Surrogate-model predictions

HfSi(001)/Ta₂Ni(110) interface
functional: estimated r²SCAN+rVV10
work of separation: 3.92 J/m2

Pm-3m CuAu3(111) on R-3m CdCl2(0001)
functional: estimated r²SCAN+rVV10
remark: this method failed a lab check: work of separation
work of separation: 0.36 J/m2

P4/nmm ZrSiSe(001) on F-43m ZnSe(100)
functional: estimated r²SCAN+rVV10
remark: this method failed a lab check: work of separation
work of separation: 0.28 J/m2

TmAu(110)/Co₂MnGa(110) interface
functional: estimated r²SCAN+rVV10
work of separation: 3.04 J/m2

Zr₅Al₃C(0001)/TlBiS₂(0001) interface
functional: estimated r²SCAN+rVV10
remark: this method failed a lab check: work of separation
work of separation: 1.98 J/m2

HfB₁₂(111)/HfGe₂(010) interface
functional: estimated r²SCAN+rVV10
work of separation: 4.15 J/m2

Pd₂B(101)/Sr₂Nb₂O₇(010) interface
functional: estimated r²SCAN+rVV10
remark: this method failed a lab check: work of separation
work of separation: 0.64 J/m2

MgWO₄(010) (wolframite structure) with a Rh(111) overlayer
functional: estimated r²SCAN+rVV10
remark: this method failed a lab check: a work of adhesion's change between two substrates
work of separation: 0.86 J/m2

MgCu₂(111)/MgBe₂N₂(0001) interface
functional: estimated r²SCAN+rVV10
remark: this method failed a lab check: work of separation
work of separation: 1.44 J/m2

Pm-3m TiTc(100) on P4/mbm V3B2(110)
functional: estimated r²SCAN+rVV10
work of separation: 6.58 J/m2

Pt₃Si(11-1)/Sc₂O₂S(0001) interface
functional: estimated r²SCAN+rVV10
remark: this method failed a lab check: work of separation
work of separation: 0.98 J/m2

TiSi₂(010) [Cmcm]/FePd(001) interface
functional: estimated r²SCAN+rVV10
work of separation: 4.52 J/m2